A fitted model's guesses for known or invented materials (not first-principles results)

compound, symmetry, system, method, remark, result
cubic CuGe, "P2₁3, cubic", (110)-oriented surface, ML-DFT (PBEsol), -, E_vac − EF 4.65 eV
hexagonal Ga, "P6₃/mmc, hexagonal", Y in dilute solid solution, ML-r2SCAN meta-GGA, -, enthalpy of solution from the pure element -1.15 eV
SrLuCuSe2S, Cmcm, "Se and Lu on each other's sites, charge: 0", ML-r2SCAN meta-GGA, -, site-exchange energy for two neighboring atoms 6.42 eV
orthorhombic Ag₃NbSe₂S₂, "Cmm2, orthorhombic", -, ML-r2SCAN and r2SCAN+rVV10, -, static dielectric constant κ 5.43
monoclinic AgMgGaS₃, "P2₁/c, monoclinic", -, ML-r2SCAN+rVV10, -, modulus of elasticity in shear 16.8 GPa
monoclinic InTa(AsO₄)₂, "C2/m, monoclinic", -, ML-r2SCAN meta-GGA, -, effective mass (holes) 4.9 m_0
Co₂MnSn (110) (Fm3̄m)/InGaN₂ (010) (Pmc2₁) [wurtzite (10-10)] interface, -, -, ML-r2SCAN+rVV10, this method failed a lab check, work of separation per unit area 2.36 J/m2
Sr3Mg10Cd5As12, P-3m1, -, ML-r2SCAN meta-GGA, -, "isotope-pure κph at room temperature, averaged over directions (BTE, r2SCAN) 2.05 W/m-K"
YSbO4, P21/c, at 300 K, ML-r2SCAN meta-GGA, -, lattice thermal conductivity without isotope scattering 6.2 W/m-K
orthorhombic HgCdS₂, "Pna2₁, orthorhombic", "Li_Hg, at the defect's most favorable μ limit", ML-r2SCAN+rVV10 with HSE06 band edges, further charges may be stable, defect formation energy at mid-gap 0.35 eV
a-SiO₂/a-HfO₂ heterostructure with a ternary oxide interlayer of 50 cation% Lu and 50 cation% W, -, -, ML-r2SCAN meta-GGA, a learned potential made the glass; this method failed a lab check; the HfO2 is largely crystalline, shift in threshold voltage -0.099 V
carbon (111) (diamond type)/molybdenum (110) interface, -, -, ML-r2SCAN+rVV10 with HSE06 band edges, -, Schottky barrier height for electrons 4.06 eV
orthorhombic NaTiTaO₅, "Pnma, orthorhombic", -, ML-r2SCAN meta-GGA, -, compression modulus 101 GPa
monoclinic InFeAgS₂O₈, "C2/c, monoclinic", "(111)-oriented surface, from the bulk band edges", ML-r2SCAN+U, -, valence band maximum below the vacuum level 5.50 eV
triclinic CrSbAs₆Se₁₂, "P1̄, triclinic", (231̄)-oriented surface, ML-r2SCAN+rVV10, -, surface energy σ 0.26 J/m2
monoclinic Mg₃Sc₇Co₂₈Te₂₁Pd₅, "P2/m, monoclinic", -, ML-r2SCAN meta-GGA, -, modulus of elasticity in shear 38.1 GPa